A fitted model's guesses (not first-principles results).

compound & space group & method & heat of formation [eV/atom] \\
\hline
triclinic Li$_3$Y$_2$Hf$_2$CoO$_{11}$ & #2 & ML-DFT (r2SCAN) & -2.88 \\